# Properties predicted by machine learning for possibly hypothetical materials (not calculations)

With ML-r2SCAN+rVV10, we obtain for trigonal K-Al-Sn-Bi compound K$_2$AlSn$_3$Bi$_2$ (space group P$\bar{3}$m1) a ħω_p of 2.5 eV. Calculations on tetragonal K$_2$Cu$_3$Se$_3$ (potassium copper selenide) (space group P4/nmm) with ML-r2SCAN+rVV10 yield a ħω_p of 2.1 eV. Calculations on tetragonal Au$_3$Co$_3$FeCr$_4$Sc (space group P4mm) with ML-r2SCAN meta-GGA yield a ħω_p of 2.8 eV. With ML-r2SCAN meta-GGA, we obtain for rhombohedral Zn-Ga-Ag-Pd compound Zn$_8$Ga$_{12}$Ag$_9$Pd$_3$ (space group R3m) a ħω_p of 5.6 eV. With ML-r2SCAN meta-GGA, we obtain for orthorhombic Th$_3$MnSi$_5$ (thorium manganese silicide) (space group Imma) a ħω_p of 2.1 eV. With ML-r2SCAN meta-GGA, we obtain for Sr2AuAl (space group R3m) a ħω_p of 3.6 eV. With ML-r2SCAN meta-GGA, we obtain for rhombohedral Y-Mg-In-Zn compound YMg$_2$In$_4$Zn (space group R$\bar{3}$m) a ħω_p of 5.6 eV. Calculations on Mn5Sb (space group C2/m) with ML-r2SCAN meta-GGA yield a ħω_p of 3.3 eV. With ML-r2SCAN+rVV10, we obtain for trigonal Ta$_5$ZrSb$_3$As$_2$ (space group P$\bar{3}$m1) a ħω_p of 2.8 eV. With ML-r2SCAN meta-GGA, we obtain for rhombohedral Ca-Pd-Ga compound Ca$_2$PdGa$_2$ (space group R$\bar{3}$m) a ħω_p of 4.2 eV. With ML-r2SCAN meta-GGA, we obtain for monoclinic Hf-Ru-Sn compound Hf$_6$RuSn (space group C2/m) a ħω_p of 2.6 eV. With ML-r2SCAN+rVV10, we obtain for monoclinic Ba$_6$Pt$_2$P (barium platinum phosphide) (space group C2/m) a ħω_p of 1.7 eV. With ML-r2SCAN+U, we obtain for orthorhombic WNi$_6$MgAm$_6$O$_{28}$ (space group Imm2) a ħω_p of 0.6 eV. With ML-r2SCAN meta-GGA, we obtain for orthorhombic CaMgGa$_2$Si (calcium magnesium gallium silicide) (space group Imm2) a ħω_p of 3.9 eV. Calculations on orthorhombic Ti-Nb-La compound Ti$_2$NbLa$_3$ (space group Imma) with ML-r2SCAN meta-GGA yield a ħω_p of 2.5 eV. Calculations on trigonal La$_3$MgAl$_2$O$_9$ (lanthanum magnesium aluminum oxide) (space group P$\bar{3}$m1) with ML-r2SCAN+U yield a ħω_p of 1.4 eV. With ML-r2SCAN meta-GGA, we obtain for orthorhombic Ti$_4$MnN$_2$ (titanium manganese nitride) (space group Cmcm) an intraband plasma energy at the r2SCAN level of 2.6 eV. Calculations on tetragonal Nb$_5$GeMo$_3$W (space group P4/mmm) with ML-r2SCAN meta-GGA yield a ħω_p of 4.6 eV. Calculations on tetragonal Nb$_3$Zn$_{10}$H$_2$PtN$_9$ (space group P$\bar{4}$2m) with ML-r2SCAN, from the Fermi surface yield a direction-averaged plasma frequency of 2.2 eV. With ML-r2SCAN meta-GGA, we obtain for YZrIn6 (space group P4/mmm) a ħω_p of 5.3 eV. With ML-r2SCAN meta-GGA, we obtain for Hf3Pb2B4 (space group P-6m2) a ħω_p of 4.6 eV. Calculations on rhombohedral La-Co-Ru-Pb compound La$_{20}$CoRu$_3$Pb$_{12}$ (space group R$\bar{3}$m) with ML-r2SCAN meta-GGA yield a ħω_p of 1.5 eV. With ML-r2SCAN meta-GGA, we obtain for rhombohedral Mg-Al-In compound MgAl$_{10}$In (space group R$\bar{3}$) a ħω_p of 8.6 eV. Calculations on Ti3V8CrNiIr3 (space group P3m1) with ML-r2SCAN meta-GGA yield a ħω_p of 2.6 eV.